# Output of a DFT surrogate for real and hypothetical materials (not simulated directly)

Cd0.4375Mg0.5625S/In0.875Al0.125As heterojunction (substrate: GaSb(001)) | ML-HSE06+SOC (remark: this method failed a lab check) | conduction band offset (In0.875Al0.125As relative to Cd0.4375Mg0.5625S) -0.70 eV
NaSc2Ta2Al13Si (No. 129) | ML-GGA-PBEsol | modulus of rigidity 66 GPa
FeMoF6 (No. 164) | ML-HSE | high-frequency relative permittivity 2.80
RhSbS (P213) | ML-r²SCAN+rVV10 | ΔH_f -0.69 eV atom⁻¹